Estimated by a model fitted to DFT

Within surrogate r2SCAN+rVV10, Fm-3m YN(100) on P-43m Cu3TaS4(100) is found to have a W_sep of 1.18 J/m².
Within surrogate r2SCAN+rVV10, W (100) (Pm3̄n)/YGa₂ (0001) (P6/mmm) is found to have a W_sep of 3.53 J/m².